# Values estimated by a neural network

formula & symmetry & case & method & E$_f$ (close antisite pair) [eV] \\
\hline
GaAuMg$_6$ & I4/mmm, No. 139 & Au_Mg–Mg_Au double antisite, charge: 0 & ML-DFT (r2SCAN) & 0.48 \\
GaPtTi$_2$ & P4/mmm, No. 123 & Pt_Ti–Ti_Pt double antisite, charge: 0 & ML-DFT (r2SCAN) & 1.26 \\
Bi3As4 & R-3m & Bi and As on each other's sites, charge: 0 & ML-r²SCAN+rVV10 & 0.06 \\
AuPt$_5$Y$_6$ & Cmmm, No. 65 & Pt_Au–Au_Pt double antisite, charge: 0 & ML-DFT (r2SCAN) & -0.05 \\
CaCu3Ce4S12 & Im-3 & Cu and Ce on each other's sites, charge: 0 & ML-DFT (r2SCAN) & 2.28 \\
YLuO$_3$ & Ibca, No. 73 & Lu_Y–Y_Lu double antisite, charge: 0 & ML-DFT (r2SCAN) & 0.03 \\
Ga$_3$Ti & I4/mmm, No. 139 & Ga_Ti–Ti_Ga double antisite, charge: 0 & ML-DFT (r2SCAN) & 2.47 \\
GaBiSr$_2$Te$_5$ & Cmc2$_1$, No. 36 & Sr_Bi–Bi_Sr double antisite, charge: 0 & ML-r²SCAN+rVV10 & 0.52 \\
GaRh$_2$C & P6$_3$/mmc, No. 194 & Rh_Ga–Ga_Rh double antisite, charge: 0 & ML-DFT (r2SCAN) & 2.24 \\
Be$_5$LaO & P6$_3$/mmc, No. 194 & Be_O–O_Be double antisite, charge: 0 & ML-DFT (r2SCAN) & 3.43 \\
CdH$_2$S$_2$O$_8$ & Cmcm, No. 63 & S_Cd–Cd_S double antisite, charge: 0 & ML-DFT (r2SCAN) & 5.33 \\
VGd$_2$O$_5$ & Pnma, No. 62 & paired V-on-Gd and Gd-on-V antisites, charge: 0 & ML-r²SCAN+U & 3.13 \\
GeS2 & Pbca & Ge and S on each other's sites, charge: 0 & ML-r²SCAN+rVV10 & 3.22 \\
Gd$_3$Al$_5$O$_{12}$ garnet & - & Al_Gd–Gd_Al double antisite, charge: 0 & ML-DFT (r2SCAN) & 3.65 \\
TaCo6In6 & P6/mmm & Co and Ta on each other's sites, charge: 0 & ML-DFT (r2SCAN) & 1.08 \\
Ni$_4$Nb & Imma, No. 74 & Ni_Nb–Nb_Ni double antisite, charge: 0 & ML-DFT (r2SCAN) & 1.55 \\
Bi$_3$Y$_{12}$LiC$_4$ & Cmmm, No. 65 & C_Bi–Bi_C double antisite, charge: 0 & ML-DFT (r2SCAN) & 2.87 \\
Pd3Si & Pnma & Pd and Si on each other's sites, charge: 0 & ML-DFT (r2SCAN) & 2.71 \\
Rb2TlScF6 & R-3 & Sc and Tl on each other's sites, charge: 0 & ML-DFT (r2SCAN) & 2.08 \\
CdLa & Pm$\bar{3}$m, No. 221 & Cd_La–La_Cd double antisite, charge: 0 & ML-DFT (r2SCAN) & 1.50 \\
CeCs$_3$Sb$_2$Te$_6$ & C2/m, No. 12 & Ce_Sb–Sb_Ce double antisite, charge: 0 & ML-r²SCAN+rVV10 & -0.09 \\
Co$_3$SiC & Pm$\bar{3}$m, No. 221 & Co_Si–Si_Co double antisite, charge: 0 & ML-DFT (r2SCAN) & 2.49 \\
Cu$_5$Ca$_2$F$_{14}$ & C2/c, No. 15 & Ca_Cu–Cu_Ca double antisite, charge: 0 & ML-DFT (r2SCAN) & 1.29 \\
La$_3$SnAl$_5$ & P6$_3$/mcm, No. 193 & Sn_La–La_Sn double antisite, charge: 0 & ML-DFT (r2SCAN) & 2.35 \\